amorphous Sn53S47 was studied in ML-HSE06 (remark: a learned potential made the glass), where its predicted gap without tail states equals 1.83 eV.
Within ML-HSE06, melt-quenched amorphous 66.7TiO2–14.9Ta2O5–18.4SiO2 (mol%) (remark: a learned potential made the glass) is found to have a predicted gap with tail states of 4.14 eV.
Within ML-HSE06, melt-quenched amorphous La0.49Si0.35Ga0.16O1.218N0.305 (remark: a learned potential made the glass) is found to have a predicted gap with tail states of 4.25 eV.
Within ML-HSE06, melt-quenched amorphous Ge33Ga13S54 (remark: a learned potential made the glass) is found to have a predicted gap without tail states of 2.35 eV.
Within ML-HSE06, melt-quenched amorphous Si0.63Mg0.37O1.029N0.4 (remark: a learned potential made the glass) is found to have a predicted gap with tail states of 4.36 eV.
melt-quenched amorphous Ge10Sb9Te81 was studied in ML-r²SCAN+D3 (remark: a learned potential made the glass), where its predicted gap without tail states equals 0.89 eV.
melt-quenched amorphous Sb12Ge11Te77 was studied in ML-HSE06 (remark: a learned potential made the glass), where its predicted gap without tail states equals 1.16 eV.
melt-quenched amorphous 92SiO2–8SrO (mol%) was studied in ML-HSE06 (remark: a learned potential made the glass), where its predicted gap with tail states equals 5.65 eV.